These notes report only estimates from a machine-learned model of what the named methods would give, not calculations or measurements. Some random noise has been added.

The surrogate DFT (r2SCAN) value of the bulk-to-interface transfer energy (dopant energy at the best interface site minus that in the semiconductor) for the Na_i defect at the interface between Rh and Si(111) (remark: an idealized interface) is -2.1 eV.
In the case of the In(101)/RuSi(110) interface with 8.4 atoms/nm² of oxygen (remark: this method has passed no lab check, and failed one on pairs that react), the relaxed work of adhesion from surrogate r²SCAN+rVV10 is about 1.15 J/m^2.
With exchange and correlation described by surrogate DFT (r2SCAN), the interface segregation energy (referenced to the dopant inside the semiconductor, negative if the best interface site attracts it) for substitutional indium on the Ge site in the interfacial region of HfGe2/Ge(100) (remark: an idealized interface) is about -1.0 eV.
Method: surrogate hybrid DFT (HSE06); property: pair binding energy (neutral pair from neutral constituents, > 0 is attractive); structure: Ca on the Si site paired with Mn in an interstitial position in zinc-blende SiGe (ordered alloy); value: about 2.2 eV.
The segregation energy (final minus initial energy as the dopant leaves the semiconductor interior for the best interface site) for the Co_i defect at an interface site in the Ni4B3 (relaxed from COD 1510942)/Si(100) stack (remark: an idealized interface), according to surrogate DFT (r2SCAN), is -2.4 eV.
For B-terminated AlB2(0001) covered first with 0.45 ML of hydrogen and then with Al(001) (remark: this method has passed no lab check, and failed one on pairs that react), the surrogate r²SCAN+rVV10 separation energy per unit area (after relaxation, impurity kept on the side that minimizes the energy) is 2.0 J/m^2.
The entry for one phosphorus atom in place of a host Si atom at the ScSi (CrB type)/Si(111) interface (remark: an idealized interface) records the surrogate DFT (r2SCAN) interface segregation energy (referenced to the dopant inside the semiconductor, negative if the best interface site attracts it) as about -0.9 eV.
Question: For the Sb(As)–Ni(i) pair in zinc-blende GaAs (F-43m, #216), what is the E_bind (energy cost of separating the pair) for neutral pair from neutral constituents in surrogate hybrid DFT (HSE06)? Answer: 0.10 eV.
Density functional theory with surrogate hybrid DFT (HSE06) puts the total neutral-cluster binding energy for the C3MgV cluster in diamond-cubic germanium (Fd-3m, cubic) at about 3.1 eV.
System: the Ru(0001)/SrF2(110) junction incorporating a sheet density of 1.2e15 nitrogen atoms per cm² (remark: this method failed a lab check: a work of adhesion's change between two substrates); functional: surrogate r²SCAN+rVV10; relaxed separation energy per unit area: 0.4 J/m^2.
For an interface between Zr0.9Al0.1O1.95 and Si(100) containing interstitial palladium (remark: an idealized interface; a learned potential made the glass), the surrogate DFT (r2SCAN) interface segregation energy (referenced to the dopant inside the semiconductor, negative if the best interface site attracts it) is -0.5 eV.
The surrogate hybrid DFT (HSE06) result for the binding energy Eb for neutral pair from neutral constituents (positive means attraction) of the (H(O) + Fᵢ) complex in alpha-Al₂O₃ is 2.93 eV.
In this work, the binding energy (positive if they attract) (between neutral defects) for the vacancy-Ca pair ($\mathrm{Va_{B}}$–$\mathrm{Ca_{B}}$) in c-BN at the surrogate hybrid DFT (HSE06) level is about 2.5 eV.
